## Fm-3m Al(100) on Pnma CaSnO3(010)
ML-r²SCAN+rVV10 results
remark: this method failed a lab check
work of separation: 2.45 J/m²

## P63/mmc Tc(0001) on R-3m RbTmO2(10-14), fit 3
ML-r²SCAN+rVV10 results
remark: this method failed a lab check
work of separation: 1.04 J/m²

## I-42d CuAlS2(101) on Fm-3m CaF2(110), fit 2
ML-r²SCAN+rVV10 results
remark: this method failed a lab check
work of separation: 0.80 J/m²

## Fm-3m NaH(100) on R-3m Th3N4(0001), fit 2
ML-r²SCAN+rVV10 results
remark: this method failed a lab check
work of separation: 0.57 J/m²

## Na2Se(111) (Fm-3m) covered by MgB7(011) (Imma)
ML-r²SCAN+rVV10 results
remark: this method failed a lab check
work of separation: 0.64 J/m²

## Si(110) (Fd-3m) covered by Ti2AlC(0001) (P63/mmc)
ML-r²SCAN+rVV10 results
remark: this method failed a lab check
work of separation: 4.02 J/m²

## MgGeAs2(100) (I-42d) covered by SrTl(110) (Pm-3m)
ML-r²SCAN+rVV10 results
remark: this method failed a lab check
work of separation: 1.38 J/m²

## Ta3N5(110) (Cmcm) covered by CuAlO2(10-10) (P63/mmc)
ML-r²SCAN+rVV10 results
remark: this method failed a lab check
work of separation: 1.14 J/m²

## BaO2H2(001) (P21/c) covered by In2Se3(10-10) (P61)
ML-r²SCAN+rVV10 results
remark: this method failed a lab check
work of separation: 0.62 J/m²

## ZnAl2O4(110) (Fd-3m) covered by Nb3Pt(100) (Pm-3n)
ML-r²SCAN+rVV10 results
remark: this method failed a lab check
work of separation: 2.70 J/m²

## ZrN(100) (Fm-3m) covered by Co2FeGa(100) (Fm-3m)
ML-r²SCAN+rVV10 results
remark: this method failed a lab check
work of separation: 3.84 J/m²

## HfO2(10-1) (P21/c) covered by Fe3Si(100) (Fm-3m)
ML-r²SCAN+rVV10 results
remark: this method failed a lab check
work of separation: 1.95 J/m²